a-Ti0.8Ba0.2O1.8 on 4H-SiC by ML-r2SCAN with hybrid band edges (remark: a learned potential made the glass; this method failed a lab check) → conduction band offset Ec(insulator) − Ec(semiconductor) -0.24 eV